Estimated by a model fitted to DFT

Compound & Symmetry & Case & Functional & Migration barrier [eV] \\
\hline
BeO & P63mc & F migration by the vacancy mechanism, wurtzite, on O's site, paired with a vacancy of O, charge +1 & estimated r²SCAN & 4.63 \\
zinc-blende ZnSe & - & Be_i migration, q=0 & ML-r²SCAN & 0.83 \\
bixbyite Sc2O3 & - & O-vacancy-assisted migration of O-site C, q=0 & ML-HSE & 2.32 \\
YF3 & Pnma & Te migration by the interstitial mechanism, orthorhombic, charge -2 & estimated r²SCAN & 1.07 \\